Rough figures, taken from calculations and perturbed at random

3C-CSi [F-43m], Al-Al pair (Al<sub>Si</sub>–Al<sub>Si</sub>) by approximate DFT-HSE06 (remark: Al_Si(0) may not be converged) → association energy for neutral defects (positive = bound) -0.07 eV
α-quartz O<sub>2</sub>Si, C-Zr pair (C<sub>Si</sub>–Zr<sub>Si</sub>) by approximate DFT-HSE06 (remark: C_Si–Zr_Si(-2) has rearranged away from the named sites; the host may rearrange around C_Si–Zr_Si(-2); some electrons of C_Si(-2) may be the host's own; the host may rearrange around C_Si(-2)) → association energy for (C<sub>Si</sub>-Zr<sub>Si</sub>)′′ formed from C<sub>Si</sub>′′ + Zr<sub>Si</sub><sup>×</sup> (positive = bound) 2.84 eV
monoclinic HfO<sub>2</sub> [P2<sub>1</sub>/c], Y-Y pair (Y<sub>Hf</sub>–Y<sub>Hf</sub>) by approximate DFT-HSE06 → association energy for (Y<sub>Hf</sub>-Y<sub>Hf</sub>)′ formed from Y<sub>Hf</sub>′ + Y<sub>Hf</sub><sup>×</sup> (positive = bound) 0.21 eV
wurtzite AlN [P63mc], Ca on Al's site next to O on N's site by approximate DFT-HSE06 → association energy for neutral defects (positive = bound) 5.95 eV